Approximate values: calculated results with some random noise added.

The approximate r²SCAN+rVV10 with HSE06 band edges value of the conduction band discontinuity ΔEc (positive if higher in Au₂O₃) for orthorhombic Au₂O₃(100) on a SiO₂(110) [I-42d] substrate is about -3.73 eV.
According to approximate r²SCAN+rVV10 with HSE06 band edges, the φBp for the hexagonal Zr₅Si₃(10-10)/perovskite PrScO₃(100) interface (remark: this method failed a lab check: a barrier's change between two metals on one substrate; 4f levels left out) equals about 3.58 eV.
As for a pair made of a substitutional Se impurity and a substitutional Se impurity in diamond cubic Si (Fd-3m), the Eb (isolated defects minus complex) for neutral defects with approximate HSE06 comes out at 1.66 eV.
Density functional theory with approximate HSE06 puts the Eb (isolated defects minus complex) for neutral defects for a pair made of Se replacing P and O replacing P in zinc-blende InP (remark: the host may rearrange around O_P–Se_P(0)) at about 0.82 eV.
Within the approximate HSE06 approximation, the conduction band discontinuity ΔEc (positive if higher in In₀.₅Al₀.₅P) for the In₀.₅Al₀.₅P/In₀.₅Ga₀.₅P(001) heterojunction takes the value 0.3 eV.
